Estimates from a network trained on simulations for possibly hypothetical materials

[ML-r²SCAN] BaWO₄ (barium tungstate) in P2/c, #13: static dielectric constant ε0 = 11.1